To the reader: each result here is what a machine-learned model estimates the named functional would give, not a calculation or measurement. Some random noise has been added.

Note on the Sb3GaV complex in Ge: total neutral-cluster binding energy with ML-HSE06 is 4.9 eV.
This section concerns an extra Sc atom between lattice sites next to the Be_Si substitutional defect in silicon, whose pair binding energy (energy of the isolated neutral defects minus that of the neutral pair) in ML-HSE06 is about 2.5 eV.
Within the ML-HSE06 approximation, the overall binding energy for a complex of one vacancy and two Mg and two Sb on adjoining lattice sites in Ge (Fd-3m) (remark: all defects neutral) takes the value 6.01 eV.
For interstitial Zn next to an interstitial Au atom in SiGe, ordered as zinc blende (the real alloy is random), we find the ML-HSE06 neutral binding energy (referenced to the two isolated neutral defects, positive if pairing is favoured) to be about 1.36 eV.
The value we adopt for the ML-HSE06 neutral-pair binding energy of an interstitial Li atom adjacent to the Zn_Si substitutional defect in silicon is 1.9 eV.
At the ML-HSE06 level, the complex binding energy (sum of the two neutral formation energies minus that of the neutral pair) for the Pd interstitial directly beside a single Al atom replacing Si in SiGe is 1.25 eV.
For Re on the Si sublattice immediately neighbouring Pd at a site normally held by Si in SiGe, ordered as zinc blende (the real alloy is random), the defect-pair binding energy (all species neutral, positive for attraction) at the ML-HSE06 level of theory is 0.3 eV.
For a dopant-vacancy complex of composition B4V in silicon after capturing the Zr_i defect, the interstitial trapping energy (energy before capture minus energy after, neutral charge states throughout) expected from ML-HSE06 is about 4.37 eV.
Entry for silicon with one Sc atom in place of a host Si atom sitting right next to a single Sc interstitial: ML-HSE06 binding energy (energy released when two neutral defects form a neutral pair) = about 2.3 eV.
The ML-HSE06 data give the binding energy (neutral pair relative to its separate neutral parts, positive if bound) for a substitutional Ni atom as a nearest neighbour of Ge substituting for Si in silicon as about 0.3 eV.
For a system consisting of the first-neighbour pair formed by interstitial Ag and C substituting for Ge in Ge, the ML-HSE06 association energy (energy released on pairing, with all species neutral) is about 0.28 eV.
At the ML-HSE06 level, the binding energy (neutral pair relative to its separate neutral parts, positive if bound) for Be occupying one Ge site next to the Au_i defect in SiGe, ordered as zinc blende (the real alloy is random) is 1.8 eV.
The ML-HSE06 functional places the neutral-interstitial binding energy for a cluster of four Ga substituted next to a vacancy in germanium after capturing the Zn_i defect at 3.1 eV.
With ML-HSE06, the neutral-pair binding energy for one Sb atom in place of a host Si atom directly beside an extra vanadium atom between lattice sites in silicon is 0.3 eV.
With exchange and correlation described by ML-HSE06, the defect binding energy (pair and separate parts all uncharged, positive means bound) for silicon with the Br-on-Si substitution sitting right next to a substitutional F atom is about 3.18 eV.
The ML-HSE06 value of the attachment energy (one extra neutral interstitial joining a neutral cluster, positive if bound) for the Sb2V complex in Ge (Fd-3m) with O at an interstitial site attached is about 1.70 eV.
